A machine-learned model estimated all of the following values to approximate the stated functional; they are not calculations or measurements. Some random noise has been added.

Note on the C interstitial held at a cluster of three Al substituted next to a vacancy in silicon: trap binding energy (last interstitial only, all species neutral, positive if trapped) with ML-estimated HSE06 is 5.48 eV.
This section concerns a single Ta atom replacing Ge and the Mn_Ge substitutional defect on neighbouring sites in germanium, whose neutral-pair binding energy (positive when the pair is more stable than its separate neutral parts) in ML-estimated HSE06 is 2.3 eV.
Note that the ML-estimated HSE06 complex binding energy (sum of the two neutral formation energies minus that of the neutral pair) for an interstitial Mn atom and a single In atom replacing Ge in adjacent positions in the SiGe, ordered as zinc blende (the real alloy is random) lattice is 1.42 eV.
We report the ML-estimated HSE06 pair binding strength (energy by which the neutral pair lies below its separate neutral constituents) for SiGe with Ru substituting for Ge sitting right next to Cd occupying one Ge site as 0.6 eV.
Our ML-estimated HSE06 estimate of the pair binding energy (energy of the isolated neutral defects minus that of the neutral pair) for a single Cd atom replacing Si next to the Ag_i defect in Si is 1.33 eV.
The value we adopt for the ML-estimated HSE06 pairwise binding energy of SiGe with Be at a site normally held by Ge sitting right next to Br substituting for Ge (remark: all defects neutral) is about 1.8 eV.
For a defect pair in SiGe (F-43m) with Sr substituting for Ge next to Bi on the Si sublattice, the ML-estimated HSE06 pairing energy (isolated neutral defects minus neutral pair, positive if bound) is 2.01 eV.
With the ML-estimated HSE06 functional, the incremental interstitial binding energy for the vacancy-dopant cluster BeV in silicon after capturing one Co atom in an interstitial position (remark: all defects neutral) works out to 3.66 eV.
For Si (Fd-3m) with Sr substituting for Si sitting right next to interstitial F, the pair binding strength (energy by which the neutral pair lies below its separate neutral constituents) expected from ML-estimated HSE06 is 2.1 eV.
Entry for the Be3V complex in silicon with an extra O atom between lattice sites attached: ML-estimated HSE06 trapping energy (energy released when the neutral cluster binds one more neutral interstitial) = about 2.7 eV.
Note that the ML-estimated HSE06 binding energy for an interstitial Zr atom next to one H atom in place of a host Si atom in SiGe (F-43m) (remark: all defects neutral) is 2.78 eV.
For the defect-defect binding energy of silicon containing substitutional Cl and Co on a host lattice site as nearest neighbours (remark: all defects neutral), ML-estimated HSE06 yields 2.1 eV.
For a dopant-vacancy complex of composition AsV in Si with an interstitial S atom attached, the neutral-interstitial binding energy at the ML-estimated HSE06 level of theory is about 4.8 eV.
The ML-estimated HSE06 functional places the interstitial trapping energy for interstitial C added to a cluster of three Te substituted next to a vacancy in Si (remark: all defects neutral) at 1.0 eV.
For the complex formed when F at an interstitial site joins the vacancy-dopant cluster Sb2V in Ge (Fd-3m), we find the ML-estimated HSE06 trap binding energy (last interstitial only, all species neutral, positive if trapped) to be about 1.9 eV.
For Hf substituting for Si in the first coordination shell of a substitutional Zr atom in Si (Fd-3m), the ML-estimated HSE06 neutral complex binding energy is 2.10 eV.
